{"formula": "amorphous Nb60Si13Sb27 (at.%)", "xc": "ML-r2SCAN", "remark": "a learned potential made the glass", "ε(0)": 18.9}
{"formula": "1L-GeS on a Zn (10-10) electrode", "xc": "ML-r²SCAN+rVV10 with HSE06 band edges", "remark": "this method failed a lab check", "Φ_Bn [eV]": 0.94}
{"formula": "C2/m Ni3Sn4(001) on P3121 Te(10-10)", "xc": "ML-r²SCAN+rVV10 with HSE06 band edges", "remark": "this method failed a lab check", "Φ_Bn [eV]": 0.32}
{"formula": "amorphous SiO2–La2O3–HfO2 (68.6 mol% SiO2, 18.3 mol% La2O3, 13 mol% HfO2)", "xc": "ML-r²SCAN with HSE06's shift", "remark": "a learned potential made the glass; this method failed a lab check", "predicted E_g (Tauc) [eV]": 6.35}
{"formula": "Al0.8125Ga0.1875As0.5Sb0.5/Zn0.875Cd0.125S0.0625Se0.9375 on InP(001)", "xc": "ML-HSE06 + SOC", "remark": "this method failed a lab check", "conduction-band offset (Zn0.875Cd0.125S0.0625Se0.9375 minus Al0.8125Ga0.1875As0.5Sb0.5) [eV]": -0.60}
{"formula": "trigonal HfS2 (0001)/cubic RbBr (110)", "xc": "ML-r²SCAN+rVV10 with HSE06 band edges", "valence-band offset (HfS2 minus RbBr) [eV]": -0.15}
{"formula": "ZrTa5N6", "sg": "No. 12", "case": "(20-1) slab", "xc": "an ML model of the study of adsorption in HSE06+D4 (starting from r²SCAN's structures)", "E_ads(O) from HSE06+D4 [eV]": -1.23}
{"formula": "C6H6Ni4S2", "sg": "P21/c", "xc": "ML-r²SCAN+rVV10", "remark": "without LO-TO splitting", "top zone-centre optical mode [cm-1]": 3124}
{"formula": "C2/c SrGeO3(10-1) on P-4m2 Si3Ge(112) [diamond structure (110)]", "xc": "ML-r²SCAN+rVV10 with HSE06 band edges", "valence-band offset (SrGeO3 minus Si3Ge) [eV]": -4.19}
{"formula": "Cs4Re6(CN)4O9", "sg": "P-1", "case": "(100) surface", "xc": "ML-r²SCAN+rVV10", "surface energy [J/m2]": 0.25}
{"formula": "Fe3ZnAlGe5", "sg": "No. 71", "xc": "ML-r²SCAN, quasi-harmonic to first order", "mean linear thermal expansion coefficient at 300 K from r2SCAN [×10⁻⁶ K⁻¹]": 14.4}
{"formula": "BaYCuSe3", "sg": "No. 63", "case": "K substituting for Ba", "xc": "ML-r²SCAN+rVV10 with HSE06 band edges", "remark": "further charges may be stable", "E(0/1-) - E_VBM [eV]": 0.03}